Compound & Symmetry & Functional & Surface energy per unit area [J/m^2] \\
\hline
Ga1 N4 Sb1 Zn2(010) surface & Pc & ML-r2SCAN+rVV10 & 1.61 \\